Q: What does ML-r²SCAN give for a (10-11)-oriented hexagonal Cs3Pt3In5 surface (space group P-6m2, #187)?
A: The electron work function is 2.55 eV.